Learned estimates of DFT results (not first-principles results):

formula, method, remark, result
amorphous Am0.6Nb0.4O1.9 on GaN, ML-r2SCAN with hybrid band edges, a learned potential made the glass; this method failed a lab check, conduction band step from GaN to Am0.6Nb0.4O1.9 1.17 eV
4H-SiC with an a-LuTaO4 overlayer, ML-r2SCAN with hybrid band edges, a learned potential made the glass; this method failed a lab check, conduction band step from 4H-SiC to LuTaO4 0.37 eV
amorphous Ga0.6Si0.4S1.7 on Ge, ML-r2SCAN with hybrid band edges, a learned potential made the glass; this method failed a lab check, conduction band step from Ge to Ga0.6Si0.4S1.7 2.05 eV
1L MoTe2 with an a-Hf0.8Y0.2O1.9 overlayer, ML-r2SCAN with hybrid band edges, a learned potential made the glass; this method failed a lab check, conduction band step from MoTe2 to Hf0.8Y0.2O1.9 2.01 eV
GaN with an a-Hf0.6Ge0.4O2 overlayer, ML-r2SCAN with hybrid band edges, a learned potential made the glass; this method failed a lab check, conduction band step from GaN to Hf0.6Ge0.4O2 1.71 eV
InGaAs2 with an a-Ta0.6La0.4O2.1 overlayer, ML-r2SCAN with hybrid band edges, a learned potential made the glass; this method failed a lab check, conduction band step from InGaAs2 to Ta0.6La0.4O2.1 2.56 eV
SiGe with an a-Mg0.9Al0.1O1.05 overlayer, ML-r2SCAN with hybrid band edges, a learned potential made the glass; this method failed a lab check, conduction band step from SiGe to Mg0.9Al0.1O1.05 1.83 eV
GaN with an a-Ga0.7Hf0.3O1.65 overlayer, ML-r2SCAN with hybrid band edges, a learned potential made the glass; this method failed a lab check, conduction band step from GaN to Ga0.7Hf0.3O1.65 0.92 eV
Ge with an a-Ta2Zr2O9 overlayer, ML-r2SCAN with hybrid band edges, a learned potential made the glass; this method failed a lab check, conduction band step from Ge to Ta2Zr2O9 1.88 eV
1L WS2 with an a-Ta0.6Ge0.4O1.67N0.42 overlayer, ML-r2SCAN with hybrid band edges, a learned potential made the glass; this method failed a lab check, conduction band step from WS2 to Ta0.6Ge0.4O1.67N0.42 0.58 eV
InGaP2 with an a-BaZrO3 overlayer, ML-r2SCAN with hybrid band edges, a learned potential made the glass; this method failed a lab check, conduction band step from InGaP2 to BaZrO3 1.70 eV
amorphous Ga0.7Ca0.3O1.5 on GaN, ML-r2SCAN with hybrid band edges, a learned potential made the glass; this method failed a lab check, conduction band step from GaN to Ga0.7Ca0.3O1.5 0.79 eV